Properties predicted by machine learning:

Crystal; Space group; Case; Theory; Antisite pair formation energy (nearby sites) [eV]
PrSiTe; P4/nmm, No. 129; (Si_Te + Te_Si) defect complex, charge: 0; ML-r2SCAN+rVV10; 1.69
Fe5Ge3; I4/mcm; Fe and Ge on each other's sites, charge: 0; ML-r2SCAN; 1.14
Y₄PdTl₃; P4/mmm, No. 123; (Pd_Tl + Tl_Pd) defect complex, charge: 0; ML-r2SCAN; 0.47
RbPa(BO₃)₂; C2/c, No. 15; (B_Rb + Rb_B) defect complex, charge: 0; ML-r2SCAN; 5.82
Ra₂TiSi₂O₈; P4bm, No. 100; (Si_Ti + Ti_Si) defect complex, charge: 0; ML-r2SCAN; 2.18
AuBaS₂; R3̄m, No. 166; (Ba_Au + Au_Ba) defect complex, charge: 0; ML-r2SCAN+rVV10; 2.08
TmIrSi2; Cmcm; Ir and Si on each other's sites, charge: 0; ML-r2SCAN; 1.05
Ba₃Al₅O₁₅; P4/mbm, No. 127; (Ba_Al + Al_Ba) defect complex, charge: 0; ML-r2SCAN; 4.18
CePdCd; Pnma, No. 62; (Cd_Pd + Pd_Cd) defect complex, charge: 0; ML-r2SCAN; 0.83
ZnAs2; P21/c; As and Zn on each other's sites, charge: 0; ML-r2SCAN; 2.31
SmFeGe; Pnma, No. 62; (Fe_Ge + Ge_Fe) defect complex, charge: 0; ML-r2SCAN; 1.91
Cr6Co; Cmme; Cr and Co on each other's sites, charge: 0; ML-r2SCAN; 0.03